{"formula": "amorphous Mo53Bi27Hf20 oxide", "xc": "ML-r²SCAN with HSE06's shift", "remark": "a learned potential made the glass; this method failed a lab check", "predicted E_Tauc [eV]": 3.9}
{"formula": "amorphous Ge21Si28S35Te16", "xc": "ML-r²SCAN with HSE06's shift", "remark": "a learned potential made the glass; this method failed a lab check", "predicted E_Tauc [eV]": 1.2}
{"formula": "a-Si–B–O–N (25.4 at.% Si, 14.9 at.% B, 32.8 at.% O and 26.9 at.% N)", "xc": "ML-r²SCAN with HSE06's shift", "remark": "a learned potential made the glass; this method failed a lab check", "predicted E_Tauc [eV]": 5.1}
{"formula": "amorphous Ga35Ge26Sb7Te32", "xc": "ML-r²SCAN with HSE06's shift", "remark": "a learned potential made the glass; this method failed a lab check", "predicted E_Tauc [eV]": 0.6}
{"formula": "a-GeSiSe (atomic ratio Ge:Si:Se = 32:24:44)", "xc": "ML-r²SCAN with HSE06's shift", "remark": "a learned potential made the glass; this method failed a lab check", "predicted E_Tauc [eV]": 1.1}
{"formula": "amorphous Ge9Sb9Se71Te11", "xc": "ML-r²SCAN with HSE06's shift", "remark": "a learned potential made the glass; this method failed a lab check", "predicted E_Tauc [eV]": 1.2}
{"formula": "a-Si29.2Al4.1Mg1O65.6", "xc": "ML-r²SCAN with HSE06's shift", "remark": "a learned potential made the glass; this method failed a lab check", "predicted E_Tauc [eV]": 7.2}
{"formula": "amorphous Zr51Hf49 oxynitride with 50% N", "xc": "ML-r²SCAN with HSE06's shift", "remark": "a learned potential made the glass; this method failed a lab check", "predicted E_Tauc [eV]": 3.1}
{"formula": "a-Si–Ba–Ca–O–N (19.4 at.% Si, 17.1 at.% Ba, 8.6 at.% Ca, 35.7 at.% O and 19.2 at.% N)", "xc": "ML-r²SCAN with HSE06's shift", "remark": "a learned potential made the glass; this method failed a lab check", "predicted E_Tauc [eV]": 3.7}
{"formula": "amorphous Si72Zn28 oxynitride with 65% N", "xc": "ML-r²SCAN with HSE06's shift", "remark": "a learned potential made the glass; this method failed a lab check", "predicted E_Tauc [eV]": 4.0}
{"formula": "amorphous Sn48In39Zn13 oxide", "xc": "ML-r²SCAN with HSE06's shift", "remark": "a learned potential made the glass; this method failed a lab check", "predicted E_Tauc [eV]": 2.1}
{"formula": "a-GeTe (atomic ratio Ge:Te = 39:61)", "xc": "ML-r²SCAN with HSE06's shift", "remark": "a learned potential made the glass; this method failed a lab check", "predicted E_Tauc [eV]": 0.4}
{"formula": "a-GeSiSbTe (atomic ratio Ge:Si:Sb:Te = 11:23:25:41)", "xc": "ML-r²SCAN with HSE06's shift", "remark": "a learned potential made the glass; this method failed a lab check", "predicted E_Tauc [eV]": 0.6}
{"formula": "a-Y28.8B5.1Si5.1O61", "xc": "ML-r²SCAN with HSE06's shift", "remark": "a learned potential made the glass; this method failed a lab check", "predicted E_Tauc [eV]": 5.7}
{"formula": "a-AsSbSeS (atomic ratio As:Sb:Se:S = 22:29:25:24)", "xc": "ML-r²SCAN with HSE06's shift", "remark": "a learned potential made the glass; this method failed a lab check", "predicted E_Tauc [eV]": 1.3}
{"formula": "a-Y25.1Te12.4O62.5", "xc": "ML-r²SCAN with HSE06's shift", "remark": "a learned potential made the glass; this method failed a lab check", "predicted E_Tauc [eV]": 3.9}